A fitted model's guesses for known or invented materials:

compound, space group, theory, static dielectric constant κ
Cs₅Na₄Sc₃B₆F₃₆, "R3̄, rhombohedral", ML-r²SCAN, 5.7
In2H6BaN8O4, C2/c, ML-r²SCAN and r²SCAN+rVV10, 8
Ca₂CuO₃, "Immm, orthorhombic", ML-PBEsol+U, 16
MgZnCr3BS8, R-3m, ML-r²SCAN and HSE06, 10
perovskite ScVO₃, -, "ML-r²SCAN+U, with HSE06's ε∞", 22
CoAlCrO4, P4122, ML-r²SCAN+U and HSE06, 9
Ni₂RhTaO₆, "R3, rhombohedral", ML-r²SCAN+U and HSE06, 15
Cs4KVWO4F8, Pmm2, ML-r²SCAN, 8
PrGaO3, P21, ML-r²SCAN and r²SCAN+rVV10, 14
CuFe₃₀GaO₃₂, "P4/mmm, tetragonal", ML-r²SCAN, 18
NiFe₂(AsO₄)₂(OH)₂, "Cmm2, orthorhombic", ML-r²SCAN+U and HSE06, 10
Sr4CuZnW2O12, Pc, ML-r²SCAN, 29